Estimates for ideal, clean interfaces

crystal  method  remark  ideal work of separation [J/m^2]
TiRe(111)/HgF2(111)  estimated r2SCAN+rVV10  this method failed a lab check: work of separation  4.56